compound; theory; remark; effective work function (EWF) [eV]
TiMo/a-SiO2; ML-r2SCAN; "a learned potential made the glass; this method failed a lab check"; 3.8